ML estimates for possibly hypothetical materials.

We ran an ML model of the study of a defect (r2SCAN, against HSE06's band edges, with one trapped carrier's self-interaction removed) on substitutional K on the Sr site in monoclinic TaRhSr₂O₆ in P2₁/c, no. 14 (remark: further charges may be stable) and found that its E_form (mid-gap Fermi level, growth conditions favoring the defect) is 0.0 eV. We ran ML-HSE06 with spin–orbit coupling on the In₀.₅₆₂₅Ga₀.₄₃₇₅As/GaP heterojunction, pseudomorphic on GaAs(001) (remark: this method failed a lab check) and found that its valence band step from GaP to In₀.₅₆₂₅Ga₀.₄₃₇₅As is 0.5 eV. We ran ML-r2SCAN on Cd3Al on amorphous HfO2 with 7 O/nm² between them (remark: a learned potential made the glass) and found that its unrelaxed W_sep is 3.7 J/m^2. When In0.5Ga0.5As/AlAs0.6875Sb0.3125 on In0.25Ga0.75As(001) is calculated with ML-HSE06 with spin–orbit coupling (remark: this method failed a lab check), the valence band step from AlAs₀.₆₈₇₅Sb₀.₃₁₂₅ to In₀.₅Ga₀.₅As is 0.2 eV. When interstitial O in monoclinic InSb₂B₄O₁₀ in P2₁, no. 4 (at the defect's most favorable μ limit) is calculated with ML-r2SCAN with HSE06 band edges (remark: further charges may be stable), the formation energy with the Fermi level at midgap is 1.6 eV. When rhombohedral Ni₁₅HfSb₂Te₂ in R3m, no. 160 is calculated with ML-r2SCAN, the compression modulus is 130 GPa. When orthorhombic Be₆La₁₀K₈S₁₇N₆ in Cmc2₁, no. 36 is calculated with ML-DD-r2SCANH with spin-orbit coupling, the estimated band gap is 2.6 eV. We ran ML-r2SCAN with hybrid band edges on amorphous Ti0.6Si0.4O2 on monolayer MoS2 (remark: a learned potential made the glass; this method failed a lab check) and found that its electron tunneling barrier is 1.1 eV. When migration of the O vacancy in monoclinic C₄H₈Cl₂GeO₂ in C2/c, no. 15 (ion charge: -2, path: the easiest) is calculated with ML-HSE06 on a learned potential's paths, the diffusion energy barrier is 0.9 eV. We ran ML-r2SCAN on orthorhombic Sn₄Pt₂Cu in Pmm2, no. 25 and found that its ωp is 5.4 eV. We ran ML-r2SCAN+rVV10 with HSE06 band edges on Pt (001) deposited on rock salt-type CaO (001) and found that its electron barrier height is 3.1 eV. When substitutional Zr on the Nd site in triclinic MoNdO₄Br in P1̄, no. 2 is calculated with ML-r2SCAN with HSE06 band edges (remark: further charges may be stable; 4f levels left out), the (0/+) charge transition level above the VBM is 2.1 eV.